ML-r2SCAN+rVV10 with HSE06 band edges gives the Cu(111)–single-layer MoS2 interface (remark: this method failed a lab check) a Schottky barrier to the conduction band of 0.50 eV.
ML-r2SCAN+rVV10 with HSE06 band edges predicts that monolayer BiOCl on Sn(101) (remark: this method failed a lab check) has a Schottky barrier to the conduction band of -0.25 eV.
ML-r2SCAN+rVV10 with HSE06 band edges predicts that monolayer WSSe (S side down) on Mo(111) (remark: this method failed a lab check) has a Schottky barrier to the conduction band of 0.65 eV.
ML-r2SCAN+rVV10 with HSE06 band edges predicts that the 1T-TaSe2–single-layer BiOCl interface (remark: this method failed a lab check) has a Schottky barrier to the conduction band of 0.37 eV.
ML-r2SCAN+rVV10 with HSE06 band edges gives the TiSe2–single-layer BiOCl interface (remark: this method failed a lab check) a Schottky barrier to the conduction band of 0.79 eV.
ML-r2SCAN+rVV10 with HSE06 band edges predicts that monolayer PbI2 on Pb(111) (remark: this method failed a lab check) has a Schottky barrier to the conduction band of -0.30 eV.
ML-r2SCAN+rVV10 with HSE06 band edges predicts that monolayer MoTe2 on In(101) (remark: this method failed a lab check) has a Schottky barrier to the conduction band of 0.36 eV.
ML-r2SCAN+rVV10 with HSE06 band edges gives the Pt3Sn(111)–single-layer MoS2 interface (remark: this method failed a lab check) a Schottky barrier to the conduction band of 0.69 eV.
ML-r2SCAN+rVV10 with HSE06 band edges predicts that the Mo(110)–single-layer SnS2 interface (remark: this method failed a lab check) has a Schottky barrier to the conduction band of 0.98 eV.
ML-r2SCAN+rVV10 with HSE06 band edges gives monolayer ZrS3 on Os(10-10) (remark: this method failed a lab check) a Schottky barrier to the conduction band of 0.19 eV.
ML-r2SCAN+rVV10 with HSE06 band edges gives the Ti3C2Cl2–single-layer HfS2 interface (remark: this method failed a lab check) a Schottky barrier to the conduction band of 0.24 eV.
ML-r2SCAN+rVV10 with HSE06 band edges predicts that monolayer WS2 on ZrSiSe (remark: this method failed a lab check) has a Schottky barrier to the conduction band of 1.16 eV.
ML-r2SCAN+rVV10 with HSE06 band edges gives the Co(0001)–single-layer MoSi2N4 interface (remark: this method failed a lab check) a Schottky barrier to the conduction band of 0.40 eV.
ML-r2SCAN+rVV10 with HSE06 band edges gives the TiC(100)–single-layer GaTe interface (remark: this method failed a lab check) a Schottky barrier to the conduction band of 0.91 eV.
ML-r2SCAN+rVV10 with HSE06 band edges predicts that monolayer MoSSe (Se side down) on Ir(100) (remark: this method failed a lab check) has a Schottky barrier to the conduction band of 1.01 eV.
ML-r2SCAN+rVV10 with HSE06 band edges predicts that the In(001)–single-layer PbI2 interface (remark: this method failed a lab check) has a Schottky barrier to the conduction band of -0.20 eV.